ML estimates for real and hypothetical materials (not calculations):

With ML-HSEsol, we obtain for triclinic Ga2Mn3Tl2S2Cl6 [P-1, #2] (remark: without LO-TO splitting) a maximum zone-center phonon frequency (no LO-TO splitting) of 365 cm-1. With ML-r2SCAN with HSE06 band edges, we obtain for a LaIr2/InGaP2(001) Schottky contact (remark: this method failed a lab check) an E_c − E_F at the interface of 0.60 eV. Calculations on monoclinic Pt2Se [P21/m, #11] with ML-r2SCAN+rVV10 yield a predicted band gap of 0.00 eV. Calculations on Ti0.88Nb0.08Y0.04O1.184N0.557 glass with ML-r2SCAN+rVV10 (remark: a learned potential made the glass) yield a Young's modulus of elasticity of 152 GPa. Calculations on the point defect Se(As) in monoclinic Ba3Si2As4 [C2/c, #15] with ML-r2SCAN+rVV10 with HSE06 band edges (remark: further charges may be stable) yield a (+/0) level relative to the valence band maximum of 1.31 eV. With ML-r2SCAN+D4, we obtain for trigonal SnHfRb2Cs6O8 [P-31c, #163] a ΔE_f of -1.93 eV per atom. With ML-HSE06, we obtain for a triclinic SnNaKSi3As6(110) slab [P-1, #2] (from the bulk band edges) an ionization energy of 4.43 eV. Calculations on Ge35Si11Se32Te22 glass with ML-HSE06 (remark: a learned potential made the glass) yield a predicted E_g excluding tail states of 1.71 eV. Calculations on a monoclinic ordered Cd0.5Zn0.5Te(010) slab [Cm, #8] with ML-r2SCAN+rVV10 yield a surface energy σ of 0.37 J m-2. Calculations on the (100) surface of Sr2Nb2S7 [P21] (from the bulk band edges) with ML-HSE06 yield an ionization energy of 5.97 eV. Calculations on tetragonal Ge2H2SeS2 [P-421c, #114] with ML-r2SCAN+rVV10 yield an electron band mass of 0.58 m_0. With ML-r²SCAN, we obtain for an orthorhombic Y2O3(001) slab [Pnma, #62] (from the bulk band edges) an ionization energy of 5.53 eV. Calculations on 60.1SiO2-23.1Nb2O5-16.8P2O5 glass (mol%) with ML-r2SCAN with HSE06's shift (remark: a learned potential made the glass; this method failed a lab check) yield a predicted Tauc-plot optical bandgap of 4.50 eV. With ML-r²SCAN, we obtain for crystalline Mo3ZrN4 on amorphous Al2O3 (remark: a learned potential made the glass) an unrelaxed W_sep of 1.65 J m-2. Calculations on ZnTe(110)/KBr(110) with ML-r2SCAN+rVV10 (remark: this method failed a lab check) yield an interface separation energy of 0.29 J m-2. Calculations on Ba8Ge7Rh2Pb7O32 [P-1] with ML-HSE06 yield an ε_∞ of 4.01.